# Learned estimates of DFT results for materials that may not exist (not first-principles results)

## hexagonal NiAs(10-10) contact to cubic CdSe(110)
ML-r2SCAN+rVV10 with HSE06 band edges results
remark: this method failed a lab check
electron barrier: 0.10 eV

## trigonal CaMg2N2 (P-3m1, trigonal), O on the N site
ML-HSE06 results
remark: further charges may be stable
transition level above valence band (+1/0): 3.29 eV

## triclinic MnO12S4Sc2 (P-1, triclinic), Mn antisite on the Sc site
ML-DD-RSH-CAM results
remark: further charges may be stable
transition level above valence band (+1/0): 1.08 eV

## HfNF (C2221)
ML-r2SCAN and r2SCAN+rVV10 results
electronic permittivity: 5.05

## PdTe2/PdSe2 monolayer junction
ML-r2SCAN+rVV10 results
unrelaxed work of separation: 0.30 J/m²

## tetragonal As4SnTiZn2 (I-4, tetragonal)
ML-HSE06 results
estimated band gap: 1.25 eV

## TiH2/ZnS(001) interface
ML-r2SCAN with HSE06 band edges results
remark: this method failed a lab check
electron barrier: 0.99 eV

## NbTeCo (Imma)
ML-r²SCAN results
estimated band gap: 0.00 eV

## monoclinic BBi2Pd8 (110) (C2/m, monoclinic)
ML-r²SCAN results
surface energy: 1.10 J/m²

## non-crystalline Se-C-Te (32 at.% C and 26 at.% Te, balance Se)
ML-r²SCAN results
remark: a learned potential made the glass
static dielectric constant: 12.2

## cubic GeMo3 (Pm-3n, cubic), Mo(i) diffusion, path: the easiest
ML-r2SCAN on a learned potential's paths results
migration barrier: 0.50 eV

## Al0.5Ga0.5As0.5Sb0.5/Si0.46875Ge0.40625Sn0.125 on InP(001)
ML-HSE06+SOC results
remark: this method failed a lab check
electron barrier from the first layer into the second: -0.65 eV